A fitted model's guesses for real and hypothetical materials:

Ba8Ca7EuTe8Se8 in R3m by ML-HSE06 -> predicted band gap 1.74 eV
strontium tungsten oxide (Sr5W3O14) in Aea2 by ML-r2SCAN and HSE06 -> static dielectric constant 32.0
film of HfH2 on 6H-SiC (000-1) by ML-r2SCAN -> interface energy 1.98 J/m²
crystalline NbRe deposited on amorphous Al2O3, with 7 O/nm² at the interface by ML-r2SCAN (remark: a learned potential made the glass; this method failed a lab check) -> effective work function 4.65 eV